A machine-learned model estimated all of the following values to approximate the stated functional; they are not calculations or measurements. Some random noise has been added.

According to ML-estimated HSE06, the pair dissociation energy (energy needed to split the neutral pair into isolated neutral defects) for the first-neighbour pair formed by the Sb_As substitutional defect and an extra Ni atom between lattice sites in In0.5Ga0.5As, with In and Ga in alternate (001) planes (the real alloy is mostly random) equals about 0.10 eV.
For LiF(110) (rock salt structure) covered first with 1/3 ML of O and then with Cu(111) (remark: this method failed a lab check: a work of adhesion's change between two substrates), ML-estimated r2SCAN+rVV10 gives the work of separation (relaxed, with the impurity staying on whichever surface gives the lower energy) as about 0.49 J/m2.
With exchange and correlation described by ML-estimated r2SCAN, the best-site segregation energy for the Sc3In/Si(110) heterointerface hosting the Sn-on-Si substitution (remark: an idealized interface) is -0.7 eV.
System: one Sr atom in place of a host C atom with one vanadium atom in an interstitial position as its nearest neighbour in diamond; functional: ML-estimated HSE06; neutral-state binding energy: 6.78 eV.
Estimated binding energy (neutral pair relative to its separate neutral parts, positive if bound) for a defect pair in ZnS with O at an interstitial site next to the C_S substitutional defect (ML-estimated HSE06): 3.26 eV.
For a film of Rh(111) on rock salt-type KBr(001) with Cr at an areal density of 14.0 nm^-2 at the interface (remark: this method failed a lab check: a work of adhesion's change between two substrates), we find the ML-estimated r2SCAN+rVV10 work of separation (relaxed separated slabs minus the joined interface, per unit area, with the impurity on its preferred side) to be about 0.8 J/m2.
